Surrogate-model predictions

Q: What does ML-predicted HSE06 give for one W atom in place of a host Ga atom as a nearest neighbour of one H atom in an interstitial position in CuAu-I ordered InGaAs2 (an ordered alloy) (remark: shallow levels aren't counted)?
A: The +2/+1 level relative to the VBM is 0.46 eV.

Task: estimate the ML-HSE06 result for the Ag-on-Zr substitution immediately neighbouring In substituting for Zr in monoclinic ZrO2 (remark: shallow levels aren't counted).
Answer: ε(+1/0) referenced to the valence band edge 0.41 eV

Q: What does estimated HSE06 give for a complex of Pt in place of one Si atom and an extra, interstitial Fe atom in silicon (remark: shallow levels aren't counted)?
A: The location of ε(+1/0) above the valence band edge is 0.46 eV.

Task: estimate the surrogate HSE06 result for the nearest-neighbour pair of the B-on-Al substitution and one P atom in place of a host O atom in θ-Al2O3 (remark: shallow levels aren't counted).
Answer: energy of the +3/+1 transition above the valence band top 1.73 eV

Task: estimate the surrogate HSE06 result for Ta on Ga's site next to interstitial K in monoclinic Ga2O3 (remark: shallow levels aren't counted).
Answer: transition level for +3/+2 relative to the VBM 2.97 eV

Q: What does surrogate HSE06 give for the Mn_i defect in the first coordination shell of S at a site normally held by P in zinc-blende GaP (remark: shallow levels aren't counted)?
A: The +2/+1 level relative to the VBM is 0.77 eV.

Q: What does surrogate HSE06 give for S in place of one O atom beside P in place of one Hf atom in HfO2 in Pca21 (remark: shallow levels aren't counted)?
A: The +7/+5 charge-state transition energy above the VBM is 0.65 eV.

Task: estimate the ML-predicted HSE06 result for the S_N-O_i complex in wurtzite GaN (remark: shallow levels aren't counted).
Answer: E(+1/-1) − E_VBM 2 eV

Task: estimate the ML-predicted HSE06 result for substitutional Ti on the Al site directly beside the K interstitial in wurtzite AlN in P63mc (remark: shallow levels aren't counted).
Answer: +1/0 charge-state transition energy above the VBM 4.14 eV

Q: What does ML-HSE06 give for the Si vacancy paired with a Fe_i interstitial in α-quartz SiO2 (remark: shallow levels aren't counted)?
A: The transition level above valence band (-3/-4) is 7.35 eV.

Task: estimate the surrogate HSE06 result for a Si atom occupying a C site beside Li replacing a Si atom in 4H-SiC (remark: shallow levels aren't counted).
Answer: (-1/-2) level measured from the valence band maximum 2.04 eV

Q: What does ML-predicted HSE06 give for a complex of interstitial F and an extra, interstitial N atom in cassiterite (SnO2) (remark: shallow levels aren't counted)?
A: The transition level above valence band (-1/-2) is 2.81 eV.

Task: estimate the surrogate HSE06 result for O on the Sb sublattice directly beside the Be_Ga substitutional defect in zinc-blende GaSb in F-43m (remark: shallow levels aren't counted).
Answer: 0/-2 thermodynamic level (from VBM) 0.59 eV

Task: estimate the ML-HSE06 result for the Ge_Cd-V_Cd pair in zinc-blende CdTe (remark: shallow levels aren't counted).
Answer: energy of the 0/-2 transition above the valence band top 1.38 eV

Task: estimate the estimated HSE06 result for P on Sr's site next to a vacancy of Ti in tetragonal SrTiO3 (remark: shallow levels aren't counted).
Answer: ε(-1/-3) referenced to the valence band edge 2.16 eV

Task: estimate the ML-estimated HSE06 result for a complex of a Cl interstitial and a Co interstitial in anatase TiO2 (remark: shallow levels aren't counted).
Answer: +3/+2 level, VBM-referenced 2.47 eV

Task: estimate the ML-HSE06 result for a complex of a Fe atom occupying a Mg site and Na in place of one Mg atom in rock-salt MgO (remark: shallow levels aren't counted).
Answer: ε(0/-1) − E_V 3.88 eV

Q: What does surrogate HSE06 give for the N interstitial in the first coordination shell of a single I atom replacing C in diamond (remark: shallow levels aren't counted)?
A: The transition level for 0/-1 relative to the VBM is 4.85 eV.

Q: What does ML-HSE06 give for the B_Mo-Ti_Mo pair in molybdenite (MoS2) in P63/mmc (remark: shallow levels aren't counted)?
A: The thermodynamic -1/-2 level above the valence band is 0.61 eV.

Task: estimate the ML-HSE06 result for the La-on-Be substitution with one Hf atom in place of a host Be atom as its nearest neighbour in wurtzite BeO (remark: shallow levels aren't counted).
Answer: ε(+1/0) − E_V 7.5 eV

Q: What does ML-predicted HSE06 give for a H interstitial beside B replacing a Ge atom in α-quartz GeO2 in P3121 (remark: shallow levels aren't counted)?
A: The thermodynamic +1/0 level above the valence band is 0.57 eV.

Q: What does ML-HSE06 give for the 1NN complex of the F_i defect with the Al_Si substitutional defect in sinoite (Si2N2O) (remark: shallow levels aren't counted)?
A: The 0/-1 ionization level above the VBM is 1.6 eV.

Task: estimate the surrogate HSE06 result for a complex of iron on the zirconium site and substitutional tantalum on the hafnium sublattice in Hf0.5Zr0.5O2 in hafnia's polar orthorhombic form, with Hf and Zr in alternate (001) planes (remark: shallow levels aren't counted).
Answer: transition level above valence band (+1/0) 1 eV

Task: estimate the ML-estimated HSE06 result for one Cd atom in place of a host Zn atom with the Re_Zn substitutional defect as its nearest neighbour in zinc-blende ZnSe (remark: shallow levels aren't counted).
Answer: 0/-1 thermodynamic level (from VBM) 2.39 eV

Q: What does ML-predicted HSE06 give for a nearest-neighbor pair of phosphorus substituting for silicon and germanium on the hafnium site in HfSiO4 in I41/amd (remark: shallow levels aren't counted)?
A: The -1/-3 level relative to the VBM is 6.1 eV.

Q: What does estimated HSE06 give for Li occupying one In site as a nearest neighbour of Ca substituting for In in cubic In2O3 (remark: shallow levels aren't counted)?
A: The position of the -2/-3 level above the VBM is 2.02 eV.